Fm-3m Ca(100) on I4mm BaSrTi2O6(100) [perovskite (110)] was studied in ML-r2SCAN+rVV10 with HSE06 band edges (remark: this method failed a lab check), where its Schottky barrier height for electrons equals 0.02 eV. an amorphous SiO2–HfO2 dielectric stack incorporating a layer of Be–Mg–O with cation fractions of 75% Be and 25% Mg was studied in ML-DFT (r2SCAN) (remark: a learned potential made the glass; this method failed a lab check; the HfO2 is largely crystalline), where its gate threshold voltage shift equals -0.029 V. Within ML-r2SCAN+rVV10, a film of Rh (111) on TiAl-ended antiperovskite-structured Ti3AlN (001) (remark: this method failed a lab check) is found to have a work of separation of 5.10 J/m2. Within ML-DFT (r2SCAN), monoclinic Li2MnNpSe4 in P2/m, no. 10 is found to have an estimated band gap of 0.61 eV.